CsNb16C8Al4Se8 (space group P-6m2, hexagonal); ML-DFT (r2SCAN); formation energy per atom -0.84 eV/atom